Machine-learning estimates, not calculations

CuAu-I ordered InGaAs2, Li occupying one In site and the V_In defect side by side, an ordered alloy by estimated HSE06 → binding energy with pair and constituents neutral 0.93 eV
α-CaF2, nearest-neighbor pair of a V_F vacancy and a Ta_Ca substitution by estimated HSE06 (remark: shallow levels aren't counted) → position of the +4/+3 level above the VBM 3.76 eV
rutile TiO2, first-neighbour pair formed by one Cr atom in an interstitial position and the H_i defect by surrogate HSE06 → binding energy (positive if they attract) (between neutral defects) 0.19 eV
wurtzite GaN, Sc substituting for Ga beside P substituting for Ga by ML-estimated HSE06 → binding energy of the 0 complex 0.42 eV